README: all listed values are machine-learned estimates of what the stated method would give and should not be cited as calculations or measurements. Some random noise has been added.

For an extra Zr atom between lattice sites next to Cr at an interstitial site in fluorite CeO2, surrogate HSE06 gives the pair binding strength (energy by which the neutral pair lies below its separate neutral constituents) as 0.80 eV.
As for a pair of adjacent defects in rhombohedral LaAlO3 comprising interstitial N and the Na_i defect, the binding energy (cost of moving the two defects far apart, all species neutral) with surrogate HSE06 comes out at 4.1 eV.
With the surrogate HSE06 functional, the neutral-pair binding energy for a single Al interstitial paired with Sn occupying one B site at nearest-neighbour distance in cubic BN works out to about -0.1 eV.
Going by surrogate HSE06, the neutral-pair binding energy (positive when the pair is more stable than its separate neutral parts) for a single Be atom replacing W next to an extra S atom on the monolayer in monolayer WSe2 should be 1.22 eV.
Note on one Si atom in place of a host B atom adjacent to an interstitial Au atom in BAs (remark: all defects neutral): defect-defect binding energy with surrogate HSE06 is 1.18 eV.
The surrogate HSE06 number for the binding energy (energy released when two neutral defects form a neutral pair) of Ga2O3 with one N atom in an interstitial position sitting right next to the Ba-on-Ga substitution is about 1.8 eV.
Q: What is the surrogate HSE06 neutral binding energy (referenced to the two isolated neutral defects, positive if pairing is favoured) for Y2O3 with vanadium at an interstitial site sitting right next to the Se-on-O substitution? A: 0.4 eV.
Next is the W_Zr substitutional defect in the first coordination shell of interstitial Mn in ZrSiO4 (remark: all defects neutral), where surrogate HSE06 puts the pairwise binding energy at 4.8 eV.
System: a vacant W site in monolayer WS2 after capturing one Pd atom adsorbed on the sheet; functional: surrogate HSE06; binding energy (energy released when two neutral defects form a neutral pair): 3.63 eV.
Applied to Zr at a site normally held by Ga directly beside the Au interstitial in InGaZnO4 (P2/m), surrogate HSE06 gives the pair binding energy (neutral charge states, negative if unbound) as 1.35 eV.
If you need the defect-pair binding energy (all species neutral, positive for attraction) for the first-neighbour pair formed by the Pt-on-W substitution and the C_Se substitutional defect in bulk 2H-WSe2, surrogate HSE06 gives 0.43 eV.
For a system consisting of the first-neighbour pair formed by a single S interstitial and substitutional Ta on the Al site in LaAlO3, the surrogate HSE06 binding energy (cost of moving the two defects far apart, all species neutral) is about 4.5 eV.
The binding energy (neutral pair relative to its separate neutral parts, positive if bound) for Na substituting for Ga immediately neighbouring substitutional H on the As site in In0.5Ga0.5As, with In and Ga in alternate (001) planes (the real alloy is mostly random), according to surrogate HSE06, is 2.00 eV.
Question: For Na at a site normally held by W and one Be atom in place of a host W atom in adjacent positions in the monolayer WSe2 lattice, what is the complex binding energy (sum of the two neutral formation energies minus that of the neutral pair) in surrogate HSE06? Answer: about 1.26 eV.
For the nearest-neighbour pair of the Cu_i defect and the Pd-on-Si substitution in ZrSiO4 (I41/amd), we find the surrogate HSE06 defect binding energy (pair and separate parts all uncharged, positive means bound) to be 6.02 eV.
Within the surrogate HSE06 approximation, the neutral complex binding energy for O substituting for S adjacent to the Sn_W substitutional defect in bulk 2H-WS2 takes the value 0.54 eV.
